Machine-learned estimates follow: all values approximate what the named method would give, and none is a calculation or measurement. Some random noise has been added.

Using surrogate r²SCAN, we find that the minimum segregation energy (interface minus semiconductor interior, at the most favourable site) for In occupying one Si site at the Ru/SiGe(001) interface (remark: an idealized interface) is about -0.7 eV.
The entry for TiN(001) in contact with Si$_2$N$_2$O(110) (sinoite type) across an interface containing 1.1e15 atoms/cm² of Al (remark: this method failed its lab check) records the surrogate r2SCAN+rVV10 work of separation after relaxation as 1.9 J m⁻².
For a Se–Zr defect pair (SeF–ZrCa) in cubic CaF2, surrogate HSE gives the complex binding energy (neutral defects, energy released on pairing) as 5.5 eV.
With surrogate HSE, the interstitial detachment energy (cost of moving the added interstitial far from the cluster, all species neutral) for α-Ge containing the Li interstitial attached to a single MgV defect is about 1.8 eV.
Within surrogate r²SCAN, the segregation energy for substitutional B on the Si site at the interface of Si(001) with an overlayer of HfRu (remark: an idealized interface) comes to -0.94 eV.
Note on Be on Si's site next to interstitial Ni in diamond cubic Si (Fd-3m): binding energy (positive if they attract) (between neutral defects) with surrogate HSE is about 2.03 eV.
Estimated interstitial binding energy (relative to the existing neutral cluster and a distant neutral interstitial, positive if bound) for the vacancy-centred AsV cluster in silicon-I after capturing the Na interstitial (surrogate HSE): about 2.29 eV.
Question: For the Tl(0001)/W$_2$C(111) (ζ-Fe2N type) interface after the addition of Cl at 12.2 atoms per nm² (remark: not checked against measurements), what is the impurity-modified work of separation in surrogate r²SCAN? Answer: 0.9 J m⁻².
Evaluating the dopant segregation energy for the ZrSi$_2$/SiGe(110) interface with one vanadium atom in an interstitial position (remark: an idealized interface) with surrogate r²SCAN gives about -1.89 eV.
The surrogate HSE data give the binding energy (positive if they attract) (between neutral defects) for the O_i–Cu_Ge complex in zinc blende Si0.5Ge0.5 (atomically ordered alloy) as 1.12 eV.
Within the surrogate HSE approximation, the binding energy (positive if they attract) (between neutral defects) for the vacancy-tungsten pair (V_{Sn}–W_{Sn}) in rutile SnO2 takes the value 3.0 eV.
